Machine-learning estimates (not simulated directly)

ML-r²SCAN run on NbVZn2 in P4/mmm, No. 123 finished: elastic constant (C13) = 111 GPa
ML-r2SCAN+U run on Zn2WO4 in C2221, No. 20 finished: zero point energy = 61 meV/atom